Machine-learning estimates, not calculations

We ran ML-r²SCAN+rVV10 on the Ti3SiC2(0001)/PrB6(111) interface and found that its separation work is 3.83 J/m^2.